Q: What does ML-r2SCAN give for CoAl8 (No. 139)?
A: The wavelength (dip in reflectance) is 520 nm.

Task: estimate the ML-r2SCAN result for MgGe3Bi4IrW3 (P4/mmm).
Answer: wavelength (dip in reflectance) 515 nm

Q: What does ML-r2SCAN give for Sr6ScIn4Ir8 (No. 12)?
A: The wavelength (dip in reflectance) is 477 nm.

Task: estimate the ML-r2SCAN result for Ca4Ir3Sn (No. 166).
Answer: wavelength (dip in reflectance) 440 nm